ML-DFT-r2SCAN gives GeSn2O6 in Pm (at 300 K) a lattice thermal diffusivity of 7.0 mm²/s.

ML-r2SCAN+U gives Li4LuNbSiNi2O10 in No. 102 (at 300 K) a lattice thermal diffusivity of 1.28 mm²/s.

ML-DFT-r2SCAN gives VSbSe in No. 198 (at 300 K) a lattice thermal diffusivity of 4.8 mm²/s.

ML-DFT-r2SCAN predicts that Ba2BN2F in No. 62 (at 300 K) has a lattice thermal diffusivity of 0.83 mm²/s.

ML-r2SCAN+U gives Cs2LiMoF6 in No. 12 (at 300 K) a lattice thermal diffusivity of 0.45 mm²/s.

ML-DFT-r2SCAN predicts that CsK3Ta9Sb3O32 in No. 62 (at 300 K) has a lattice thermal diffusivity of 0.83 mm²/s.

ML-r2SCAN+U predicts that Ba2MnTeO6 in Fm-3m (at 300 K) has a lattice thermal diffusivity of 2.30 mm²/s.

ML-r2SCAN+rVV10 predicts that SmScPtSe3S2 in No. 194 (at 300 K) has a lattice thermal diffusivity of 2.75 mm²/s.

ML-r2SCAN+rVV10 predicts that SbMgO2F in No. 99 (at 300 K) has a lattice thermal diffusivity of 3.31 mm²/s.

ML-DFT-r2SCAN predicts that CuSnRhS4 in No. 74 (at 300 K) has a lattice thermal diffusivity of 3.9 mm²/s.

ML-DFT-r2SCAN gives NiOs2O6 in No. 136 (at 300 K) a lattice thermal diffusivity of 8.0 mm²/s.

ML-DFT-r2SCAN gives SrCaZn2Br8 in No. 82 (at 300 K) a lattice thermal diffusivity of 0.47 mm²/s.

ML-DFT-r2SCAN gives Nd2O2(CN2) (neodymium dioxymonocyanamide) in No. 164 (at 300 K) a lattice thermal diffusivity of 4.5 mm²/s.

ML-r2SCAN+U predicts that Ca3Sn3I11O in No. 5 (at 300 K) has a lattice thermal diffusivity of 0.382 mm²/s.

ML-r2SCAN+rVV10 predicts that CsTmZnS3 in No. 63 (at 300 K) has a lattice thermal diffusivity of 1.62 mm²/s.

ML-r2SCAN+U gives Tl10Fe2O3F17 in No. 63 (at 300 K) a lattice thermal diffusivity of 0.307 mm²/s.

ML-r2SCAN+rVV10 predicts that Fe2MnZrSe5 in No. 36 (at 300 K) has a lattice thermal diffusivity of 1.04 mm²/s.

ML-r2SCAN+U predicts that CaCo(PO4)2 in No. 174 (at 300 K) has a lattice thermal diffusivity of 1.11 mm²/s.

ML-DFT-r2SCAN predicts that Li5ZrIn3O18 in P21/m (at 300 K) has a lattice thermal diffusivity of 1.05 mm²/s.

ML-DFT-r2SCAN predicts that Gd11YAl20O48 in No. 22 (at 300 K) has a lattice thermal diffusivity of 2.81 mm²/s.

ML-r2SCAN+rVV10 predicts that RbHf2GaTeS5 in No. 146 (at 300 K) has a lattice thermal diffusivity of 1.12 mm²/s.

ML-DFT-r2SCAN predicts that ZnRhO4 in No. 13 (at 300 K) has a lattice thermal diffusivity of 2.03 mm²/s.

ML-r2SCAN+U gives MgFeV(As2O7)2 in No. 1 (at 300 K) a lattice thermal diffusivity of 1.28 mm²/s.

ML-r2SCAN+rVV10 gives AlSiS3 in P-31m (at 300 K) a lattice thermal diffusivity of 7.5 mm²/s.